{"compound": "LaPuCd2As2O2", "space_group": "P4mm, #99", "method": "ML-DFT-r2SCAN", "valence-band Fröhlich constant": 1.5}
{"compound": "magnesium silicon nitride", "space_group": "I-42d, #122", "method": "ML-DFT-r2SCAN", "valence-band Fröhlich constant": 1.9}